A fitted model's guesses for real and hypothetical materials (not calculations):

At the ML-r2SCAN level, a neutral Ti vacancy in Ti5Ga4 (P63/mcm) (Ti-rich) shows a ΔE$_f$ without atomic relaxation of 2.46 eV.